Estimates for ideal, clean interfaces

LaMg (110) grown on V₂AlC (0001) was studied in ML-estimated r2SCAN+rVV10, where its W_sep equals 2.86 J m⁻².